Estimates, from a fitted model

# ML-estimated heat of formation [eV/atom]; ML-estimated heat conductivity [W/m·K]; ML-estimated Debye temperature θ_D [kelvin]
PbCo2Mn | 0.02, 28.1, 280
AlSi | 0.00, 23.2, 500
CoK3F6 | -2.74, 1.68, 310
ScP4H4BrO13 | -2.21, 2.13, 380
Ni7Ca2 | -0.16, 25.5, 360
Pd3Sb0.9Ge0.1 (No. 221) | -0.45, 14.3, 240
Na2H2SeO5 | -1.38, 1.51, 340
Cr2TaSr2I3O9 | -2.29, 1.40, 270
Hg6KCl3O5 | -0.75, 0.87, 140
PtZn7 | -0.26, 48.1, 290
AsPO | -0.86, 7.5, 260
VRbO2F2 | -2.72, 1.23, 270
RhPb3 | -0.14, 8.8, 140
Zr2SiN | -1.36, 29.5, 490
CaIr5 | -0.14, 25.1, 300
CuH6CrO7 | -1.13, 1.88, 370